# A fitted model's guesses for possibly hypothetical materials

At the ML-r2SCAN level, orthorhombic Sr$_{2}$CoIrAl$_{4}$ [Amm2, orthorhombic] shows a heat of formation with spin-orbit effects included of -0.46 eV per atom.